# Surrogate-model predictions for known or invented materials (not calculations)

Compound; Symmetry; Method; Static εr
Fe8MnZn3O16; P-4m2, #115; ML-r2SCAN+U and HSE06; 15.2
Ca2PtO8H8; P21/c, #14; ML-r²SCAN; 7.9
CsLaSiSe4; P21; ML-r2SCAN and r2SCAN+rVV10; 9.6
CuTiF6; P-1; ML-r2SCAN and HSE06; 8.3
Li2Ge4S9; Imm2, #44; ML-r2SCAN and r2SCAN+rVV10; 8.1
MgGeTeS6; P312, #149; ML-r2SCAN+U and HSE06; 15.4
Sn3Tl4TiNa4O12; Cmc21, #36; ML-r2SCANh; 16.4
Mn4Cr3Li2Si3O24; P1, #1; ML-r²SCAN; 14.5
Nb2TiBaO8; C2/m, #12; ML-r²SCAN; 18.8
GeAs2S5; Pba2, #32; ML-r²SCAN; 8.5
GePO4F; F222, #22; ML-r2SCAN+U and HSE06; 6.6
MgSb2Se4; Cmc21, #36; ML-r2SCAN and r2SCAN+rVV10; 44.8
RhNbO4; P43; ML-r2SCAN+U; 28.5
ThTb3O5N; P-3m1, #164; ML-HSE; 22.7
VTaLuSmO8; P-62m, #189; ML-r2SCAN+U, with HSE06's ε∞; 18.9
AlZnSi2HN4; P-1; ML-r²SCAN; 7.8